Estimates, from a fitted model

# ML-estimated atomic volume Ω [Å³]; ML-estimated formation enthalpy [eV atom⁻¹]
Tb7Fe3BrO13 | 14.03 -3.18
CoHS2 | 14.11 -0.41
PrRhSb | 22.5 -1.03
CsAg2BiF6 | 17.69 -2.02
PtC6Cl4Br2N4O8 | 18.37 -0.37
Ni2C15I2N8O | 19.02 0.35
GaH8C16Se8Br8O4 | 18.46 -0.11
CsNa2GaF6 | 15.31 -3.08
Mn3P2Si3O12 | 11.75 -2.62
NbPdAs | 15.61 -0.57
K2RuBr4S2 | 28.9 -1.04
Cs2PdTe2O8 | 17.43 -1.39
NiTe3 (P-3c1) | 24.3 -0.18
Nb5In4Pt2 | 18.71 -0.32
CoRb4SeO6 (Cmc21) | 19.65 -1.60
tetragonal Zr2CuBi3 (P-4m2) | 24.2 -0.38